These calculated values have been blurred a little, so none is exact.

We consider TiSi2 on Si(001), with segregated Zn (remark: this method failed its lab check), for which the approximate r2SCAN with HSE06 band edges n-SBH is about 0.46 eV.
At the approximate HSE06 level, the valence-band offset (In0.25Ga0.75As minus GaAs) for the In0.25Ga0.75As/GaAs(001) interface is about 0.15 eV.
Evaluating the work of separation for B2 YAg(110)/cubic SnF3(110) (remark: this method failed a lab check: work of separation) with approximate r2SCAN+rVV10 gives about 3.09 J/m2.
The predicted metastable trap level E_t − E_v (2−/−) for a defect pair of an oxygen-for-fluorine substitution and an yttrium-for-calcium substitution (O(F)–Y(Ca)) in fluorite CaF2 (remark: the host may rearrange around O_F–Y_Ca(-2)), using approximate r2SCAN, is about 7.82 eV.
Applied to Si0.8125Ge0.15625Sn0.03125/Si0.5Ge0.5 on Si0.5Ge0.5(001), approximate HSE06+SOC gives the valence-band offset (Si0.8125Ge0.15625Sn0.03125 minus Si0.5Ge0.5) as -0.10 eV.
According to approximate r2SCAN, the association energy (Al(Ga) (q = 0) + V(Zn) (q = +1) ⇌ (Al(Ga)-V(Zn)) (q = +1), positive if bound) for Al on Ga's site next to a vacancy of Zn in InGaZnO4 (P2/m, an ordered alloy) (remark: the host may rearrange around Al_Ga–v_Zn(+1); a lower state of Al_Ga–v_Zn(+1) may be missing; Al_Ga–v_Zn can rearrange into a lower defect; the host may rearrange around v_Zn(+1); a lower state of v_Zn(+1) may be missing) equals about 0.14 eV.
Our approximate HSE06 estimate of the solute segregation energy ΔE_seg referenced to a bulk-like site in Ge for Tl in place of Ge or Si at the interface of Si0.5Ge0.5 on Ge(001) (1.55×10¹⁴ per cm²) (remark: the alloy is an ordered stand-in) is about 0.0 eV.
The trap level E_t − E_v (0/+) obtained with approximate HSE06 for a phosphorus-vacancy complex (P(C)–V(C)) in diamond (C) is -0.19 eV.
If approximate PBE0 is used for S on N's site next to interstitial H in BN (F-43m) (remark: S_N–H_i(+2) is lower with its parts further apart), the resulting trap level E_t − E_v (0/2+) is 2.7 eV.
The approximate HSE06 value of the association energy (E_F at midgap, positive if bound) for a defect pair of a beryllium-for-gallium substitution and a beryllium-for-gallium substitution (Be(Ga)–Be(Ga)) in GaN (gallium nitride) is 0.2 eV.
Density functional theory with approximate r2SCAN (VASP, relaxed) puts the electron Schottky barrier shift Δφ_Bn for sample 15 of the Si/amorphous Ti0.50Si0.50 junction with Si replaced by In at site 4 of the film (neighbour shell of 6 Ti and 2 Si) at about -0.3 eV.
For a defect pair of a calcium-for-gallium substitution and a chlorine-for-oxygen substitution (Ca(Ga)–Cl(O)) in beta-Ga2O3 (C2/m), we find the approximate HSE06 association energy (Ca(Ga) (q = +1) + Cl(O) (q = +1) ⇌ (Ca(Ga)-Cl(O)) (q = +2), positive if bound) to be about -0.07 eV.
For the E(Si site, 1st atomic layer of Si) − E(main interface site) of C in place of Ge or Si at the interface of Si on Si0.75Ge0.25(001) (1.66×10¹⁴ per cm²) (remark: the alloy is an ordered stand-in), approximate HSE06 yields 0.05 eV.
When a defect pair of a calcium-for-lanthanum substitution and a fluorine-for-oxygen substitution (Ca(La)–F(O)) in rhombohedral perovskite LaAlO3 is treated with approximate HSE06, the association energy (E_F at the CBM, positive if bound) is about 0.52 eV.
Turning to a defect pair of a magnesium-for-gallium substitution and a sulfur-for-nitrogen substitution (Mg(Ga)–S(N)) in GaN (gallium nitride), the approximate r2SCAN energy of the lowest-lying structure found with net charge 0 and pair distance 4.54 Å, referenced to the closest pair amounts to 0.4 eV.
The trap level E_t − E_v (+/2+) obtained with approximate PBE0 for a defect pair of a silicon-for-yttrium substitution and the oxygen vacancy (Si(Y)–V(O)) in cubic Y2O3 is about 4.22 eV.
Question: For a defect pair of a carbon-for-oxygen substitution and a germanium-for-silicon substitution (C(O)–Ge(Si)) in alpha-quartz SiO2 (remark: C_O–Ge_Si can rearrange into a lower defect), what is the association energy (C(O) (q = -1) + Ge(Si) (q = 0) ⇌ (C(O)-Ge(Si)) (q = -1), positive if bound) in approximate HSE06? Answer: 0.52 eV.
As for a defect pair of a chlorine-for-oxygen substitution and a nitrogen-for-oxygen substitution (Cl(O)–N(O)) in monoclinic ZrO2 (P2_1/c), the metastable trap level E_t − E_v (3+/4+) with approximate PBE0 comes out at about 1.59 eV.
